Nd3In6Bi11Ru (Pmn21) was studied in ML-r2SCAN+rVV10, where its cohesive energy Ec including the spin-orbit interaction equals 3.03 eV/atom.
Y4InSn12Ge (C2/m, #12) was studied in ML-r2SCAN meta-GGA, where its cohesive energy Ec including the spin-orbit interaction equals 3.63 eV/atom.
Within ML-r2SCAN+rVV10, BaYAgTe2S (Cmcm, #63) is found to have a cohesive energy Ec including the spin-orbit interaction of 4.50 eV/atom.
Within ML-r2SCAN meta-GGA, MgZr2NaN (Cm) is found to have a cohesive energy Ec including the spin-orbit interaction of 4.39 eV/atom.
Within ML-r2SCAN meta-GGA, YGa2AlO6 (C2/c, #15) is found to have a cohesive energy Ec including the spin-orbit interaction of 5.86 eV/atom.
Within ML-r2SCAN+rVV10, SnMo2Se6 (P-6m2, #187) is found to have a cohesive energy Ec including the spin-orbit interaction of 3.98 eV/atom.
Within ML-r2SCAN meta-GGA, HfCo6Sb (P4/mmm, #123) is found to have a cohesive energy Ec including the spin-orbit interaction of 4.54 eV/atom.
PtInGa (Cmmm, #65) was studied in ML-r2SCAN meta-GGA, where its cohesive energy Ec including the spin-orbit interaction equals 3.94 eV/atom.
InBrF2 (P42/mnm) was studied in ML-r2SCAN meta-GGA, where its cohesive energy Ec including the spin-orbit interaction equals 3.46 eV/atom.
Within ML-r2SCAN meta-GGA, Mg3ZrNb5Zn (P4/mmm, #123) is found to have a cohesive energy Ec including the spin-orbit interaction of 4.34 eV/atom.
Al2SnSiS6 (Fdd2) was studied in ML-r2SCAN+rVV10, where its cohesive energy Ec including the spin-orbit interaction equals 4.29 eV/atom.
Fe2SiPt3 (Cmmm) was studied in ML-r2SCAN meta-GGA, where its cohesive energy Ec including the spin-orbit interaction equals 5.30 eV/atom.
Ta2PtC (Cmcm) was studied in ML-r2SCAN meta-GGA, where its cohesive energy Ec including the spin-orbit interaction equals 7.57 eV/atom.
Within ML-r2SCAN meta-GGA, Hf10Sc6Co13Mo3 (Amm2, #38) is found to have a cohesive energy Ec including the spin-orbit interaction of 5.26 eV/atom.
La2Ir3CAs4 (P2_1/m, #11) was studied in ML-r2SCAN meta-GGA, where its cohesive energy Ec including the spin-orbit interaction equals 5.39 eV/atom.
Mg9Al3In2Bi14 (Fm-3m, #225) was studied in ML-r2SCAN+rVV10, where its cohesive energy Ec including the spin-orbit interaction equals 2.23 eV/atom.
Rh5Ir (P4/mmm, #123) was studied in ML-r2SCAN meta-GGA, where its cohesive energy Ec including the spin-orbit interaction equals 5.46 eV/atom.
MnCrGa18Te4 (R3m, #160) was studied in ML-r2SCAN meta-GGA, where its cohesive energy Ec including the spin-orbit interaction equals 2.78 eV/atom.
Within ML-r2SCAN+rVV10, Sr5Au2Bi5 (C2/m) is found to have a cohesive energy Ec including the spin-orbit interaction of 3.17 eV/atom.
Na3SiS3 (P2_1/c, #14) was studied in ML-r2SCAN+rVV10, where its cohesive energy Ec including the spin-orbit interaction equals 3.70 eV/atom.
Within ML-r2SCAN meta-GGA, Ti3NiAg2InGa2 (Pm-3m, #221) is found to have a cohesive energy Ec including the spin-orbit interaction of 3.81 eV/atom.
Within ML-r2SCAN meta-GGA, VCr3Ir4 (I4/mmm, #139) is found to have a cohesive energy Ec including the spin-orbit interaction of 5.44 eV/atom.
SrHfRuO6 (P-31c, #163) was studied in ML-r2SCAN meta-GGA, where its cohesive energy Ec including the spin-orbit interaction equals 5.81 eV/atom.
CaIr6Ge3Pt (P-6m2, #187) was studied in ML-r2SCAN meta-GGA, where its cohesive energy Ec including the spin-orbit interaction equals 5.57 eV/atom.